Machine-learning estimates, not calculations

Task: estimate the ML-HSE06 result for zirconium-site scandium adjacent to a lithium interstitial defect in monoclinic ZrO2 (remark: shallow levels aren't counted).
Answer: (0/+) level relative to the valence band maximum 0.39 eV